Properties predicted by machine learning for known or invented materials

When MnNi9O15Ti2 (#12) is calculated with ML-r²SCAN+U+rVV10, the ΔE_f is -1.7 eV per atom.
When AsK2Sb (#38) is calculated with ML-r²SCAN+rVV10, the ΔE_f is -0.5 eV per atom.
When As10HfLa2Sb3Te3Y13 (#10) is calculated with ML-r²SCAN+rVV10, the ΔE_f is -1.7 eV per atom.
We ran ML-r²SCAN on Be8Mo3Nb8Ti (#75) and found that its ΔE_f is -0.1 eV per atom.
We ran ML-r²SCAN on AlGaMgSc (#47) and found that its ΔE_f is -0.4 eV per atom.
We ran ML-HSE on BCu2ISe3Zn (#31) and found that its ΔE_f is -0.4 eV per atom.
We ran ML-r²SCAN on CuPd2Ta (#123) and found that its ΔE_f is -0.2 eV per atom.
When Cs2NiO3 (#57) is calculated with ML-PBE0, the ΔE_f is -1.1 eV per atom.
We ran ML-r²SCAN on Br2Sr2Tc (#12) and found that its ΔE_f is -1.3 eV per atom.
We ran ML-r²SCAN+rVV10 on Al2As4HgSi (#24) and found that its ΔE_f is -0.3 eV per atom.
When BiCs11KNb3O16 (#5) is calculated with ML-r²SCAN, the ΔE_f is -2.1 eV per atom.
When LiO6ScV2 (#137) is calculated with ML-r²SCAN, the ΔE_f is -2.9 eV per atom.